Approximate values from a learned model for known or invented materials (not calculations):

We ran ML-r2SCAN+rVV10 with HSE06 band edges on monoclinic Mg3P2O8(011)/tetragonal CuInS2(110), coincidence cell 2 and found that its valence offset (film less substrate) is -3.5 eV. We ran ML-r2SCAN+rVV10 with HSE06 band edges on monoclinic Bi2In4S9(001)/rhombohedral Ba2NF(10-14), coincidence cell 2 and found that its valence offset (film less substrate) is -1.2 eV. We ran ML-r2SCAN+rVV10 with HSE06 band edges on C2/c Bi2Se3O10(100) on F-43m GaAs(100) and found that its valence offset (film less substrate) is -3.2 eV. When tetragonal CuPN2(101)/cubic ZnGa2O4(110) is calculated with ML-r2SCAN+rVV10 with HSE06 band edges, the valence offset (film less substrate) is 2.0 eV. When orthorhombic PtF4(100)/hexagonal BaNiO3(10-10) is calculated with ML-r2SCAN+rVV10 with HSE06 band edges, the valence offset (film less substrate) is -0.7 eV. When orthorhombic Si2N2O(100)/orthorhombic CaCl2(110), coincidence cell 2 is calculated with ML-r2SCAN+rVV10 with HSE06 band edges, the valence offset (film less substrate) is 0.2 eV. When cubic ZnTe(100)/cubic BP(110) is calculated with ML-r2SCAN+rVV10 with HSE06 band edges, the valence offset (film less substrate) is 0.1 eV. When orthorhombic CdP2(100)/tetragonal Rb2HgO2(001) is calculated with ML-r2SCAN+rVV10 with HSE06 band edges, the valence offset (film less substrate) is 1.2 eV.